Predictions of a model fitted to DFT for known or invented materials (not calculations)

Q: What does ML-r2SCAN+rVV10 give for C7H7RbO6S (P-1)?
A: The hole mass is 9.9 m_e.